# Approximate values from a learned model (not simulated directly)

an ML model of a dielectric-dependent hybrid + spin-orbit coupling gives the β-AlInxGa1−xO3 (x = 0.25)/β-Al1.5In0.25Ga0.25O3 interface (substrate: β-Al0.25In0.25Ga1.5O3(010)) (remark: this method failed a lab check) a ΔEc (β-Al1.5In0.25Ga0.25O3 relative to β-AlIn0.25Ga0.75O3) of 0.34 eV.

ML-r2SCAN+rVV10 with HSE06 band edges gives a P dopant on a S site in MoSeS in No. 160 (remark: further charges may be stable) an ε(0/-) − Ev of 0.03 eV.

ML-r2SCAN meta-GGA predicts that Sc4In2AsN7 in C2/c has a static k value of 43.2.

ML-r2SCAN+U+rVV10 predicts that Ti3ICl7 in No. 8 has a valence-band hole effective mass of 5.1 m_0.

ML-r2SCAN+rVV10 gives Sr2Zn2As3 in No. 12 (temp. 300 K) an isotopically pure lattice thermal conductivity of 2.31 W/m-K.

ML-r2SCAN meta-GGA predicts that AuGa3O6 in No. 14 has an E_f of -1.56 eV atom⁻¹.

ML-r2SCAN meta-GGA predicts that TbScTi2O7 in No. 2 has a static k value of 32.1.

ML-r2SCAN meta-GGA gives EuSeO4 in No. 63 a r2SCAN plasma frequency of 0.54 eV.

ML-r2SCAN+U+rVV10 gives Fe3Cu3Se2Cl2O10 in No. 104 an estimated band-gap energy of 1.14 eV.

ML-r2SCAN with HSE06 band edges gives the CdZnTe2(001)/TiAl3 interface (remark: this method failed a lab check) a Schottky barrier to the conduction band of 0.59 eV.

ML-r2SCAN+rVV10 with HSE06 band edges predicts that Cr(110) on SrO(110) (rock salt structure) has a Schottky barrier to the conduction band of 0.90 eV.

ML-r2SCAN meta-GGA gives the AlGaN2(000-1)/RhGa interface an interface energy of 2.24 J/m2.

ML-r2SCAN meta-GGA gives Ti3Sn2C2 in No. 166 an estimated band-gap energy of 0.00 eV.

ML-r2SCAN meta-GGA gives SnGe2Si3 in No. 164 an E_f of 0.08 eV atom⁻¹.

ML-r2SCAN meta-GGA predicts that a-Ti0.56Ga0.22Sc0.22Ox (remark: a learned potential made the glass) has a static dielectric constant of 23.1.

ML-HSE06 hybrid DFT gives the (01-1) surface of Lu2Se3 in No. 2 (from the bulk band edges) an E_vac − E_VBM of 5.89 eV.